Pa2BaO6 (No. 162) by ML-r²SCAN -> enthalpy of formation -3.7 eV/atom